Estimates for ideal, clean interfaces

Compound & Theory & Remark & Work of separation [J m⁻²] \\
\hline
Mo3Si(100)/K2PtCl6(100) interface & estimated r²SCAN+rVV10 & this method failed a lab check: work of separation & 1.7 \\
Ga(001)/Zr3O(0001) interface & estimated r²SCAN+rVV10 & - & 3.2 \\
Fd-3m YPt2(100) on Pna21 ZnGeN2(010) & estimated r²SCAN+rVV10 & this method failed a lab check: work of separation & 2.7 \\
cubic ZrO2(111)/KDyS2(10-14) interface & estimated r²SCAN+rVV10 & - & 0.6 \\
CsS(011)/InF3(01-12) interface & estimated r²SCAN+rVV10 & - & 0.6 \\
RhSi(110)/YRh2(110) interface & estimated r²SCAN+rVV10 & - & 3.8 \\
Cmcm ScGe(001) on Pbcn Mo2C(010) & estimated r²SCAN+rVV10 & - & 3.3 \\
TaTe2(20-1)/V2O5(001) interface & estimated r²SCAN+rVV10 & this method failed a lab check: work of separation & 0.4 \\
TiN(100)/Cu2HgSiTe4(001) interface & estimated r²SCAN+rVV10 & this method failed a lab check: work of separation & 1 \\
Cr(110) on top of Y-terminated YB2(11−21) (aluminium diboride structure) & estimated r²SCAN+rVV10 & this method has passed no lab check, and failed one on pairs that react & 2.4 \\
Sn(100) on top of V2O5(001) (shcherbinaite structure) & estimated r²SCAN+rVV10 & this method failed a lab check: a work of adhesion's change between two substrates & 0.7 \\
Pt2B(0001)/Ti8C5(01-15) interface & estimated r²SCAN+rVV10 & - & 4.3 \\